Learned estimates of DFT results for known or invented materials (not first-principles results)

Task: estimate the ML-r2SCAN result for Ti4N3 (I4/mmm, tetragonal).
Answer: universal anisotropy index 0.6

Q: What does ML-r2SCAN+rVV10 give for Hf2Al4Se5S5 (P-3m1, trigonal)?
A: The universal anisotropy index is 3.

Q: What does ML-r2SCAN give for HoRh2Zn2 (I4/mmm)?
A: The universal anisotropy index is 1.6.

Q: What does ML-r2SCAN give for Ho6Co2Sn (Fm-3m, cubic)?
A: The universal anisotropy index is 0.13.

Task: estimate the ML-r2SCAN result for Ca3Ag2Sn (P4/mmm, tetragonal).
Answer: universal anisotropy index 0.27

Q: What does ML-r2SCAN give for V3Mn4Al (Pmmm, orthorhombic)?
A: The universal anisotropy index is 0.3.

Task: estimate the ML-r2SCAN result for MgZrSc3In3Rh2 (P4_2/n, tetragonal).
Answer: universal anisotropy index 1.3

Task: estimate the ML-r2SCAN result for TaNb3N4 (P21/m).
Answer: universal anisotropy index 0.19

Task: estimate the ML-r2SCAN result for Y2CdAs (P4/n).
Answer: universal anisotropy index 0.8

Task: estimate the ML-r2SCAN result for YCoCu4 (P-6m2, hexagonal).
Answer: universal anisotropy index 0.07

Q: What does ML-r2SCAN give for ScTa3Sn2Pd6 (P-4m2, tetragonal)?
A: The universal anisotropy index is 4.

Q: What does ML-r2SCAN give for CuInO(VO4) (Pnma, orthorhombic)?
A: The universal anisotropy index is 0.6.

Task: estimate the ML-r2SCAN result for Dy10Al5Ga6Ni4 (P4mm, tetragonal).
Answer: universal anisotropy index 0.3

Q: What does ML-r2SCAN give for MgZn2As (Cmcm, orthorhombic)?
A: The universal anisotropy index is 1.1.

Task: estimate the ML-r2SCAN result for Tm3MnGa8Fe4 (I4/mmm, tetragonal).
Answer: universal anisotropy index 0.28

Q: What does ML-r2SCAN give for Ti2Fe2SbPC2 (Cmmm, orthorhombic)?
A: The universal anisotropy index is 0.5.